Estimated by a model fitted to DFT

Crystal & Theory & Remark & W$_{sep}$ [J m⁻²] \\
\hline
Fm-3m La(100) on Pm-3m BaZrO3(100) & ML-estimated r2SCAN+rVV10 & this method failed a lab check: work of separation & 2 \\
Sn(100) on BN(0001) (layered boron nitride structure) & ML-estimated r2SCAN+rVV10 & this method failed its lab check & 0.3 \\
RhSi(110) (P2$_{1}$3) on top of Pd(100) (Fm$\bar{3}$m) & ML-estimated r2SCAN+rVV10 & - & 4 \\
P63/mmc Pr(0001) on Pm-3m Pd3Sn(111) & ML-estimated r2SCAN+rVV10 & - & 2.9 \\